Estimates, from a fitted model

# ML-estimated energy gap [eV]; ML-estimated formation enthalpy per atom [eV/atom]
Mg₂.₇Zn₀.₃Bi₂: 0.10, -0.31
Rb₀.₅Na₀.₅InSe₂ (space group Cc): 2.42, -1.0
K2Zn3Te0.1S3.9: 3.55, -1.2
La0.98Ce0.02Fe4As12: 0.08, -0.40
CsTi0.56W1.44O6: 3.35, -2.5
Ga₄Cu₂Te₆.₆₅O₀.₃₅: 1.03, -0.42
Mg₀.₇Ga₂Hg₄.₃Se₈: 1.24, -0.50
BaMn₁.₉₅Cd₀.₀₅Sb₂: 0.43, -0.62
LiSe₂Tm: 2.86, -1.9
AlAgGeSe4: 2.22, -0.57
BaCd2SiHg2Se7: 1.93, -0.77
Li₁.₇₅Ag₀.₂₅Se: 3.08, -1.3
BiPSe₄: 1.27, -0.21
Cu₂CdGe₀.₈Sn₀.₂Se₄: 1.17, -0.41
Te₀.₉₈Se₀.₀₂: 0.35, -0.02
Na₅NdO₄: 3.94, -2.1